| Crystal | Symmetry | Method | Shear modulus G [GPa] |
|---|---|---|---|
| SmMoO3 | No. 63 | ML-r²SCAN+U | 80 |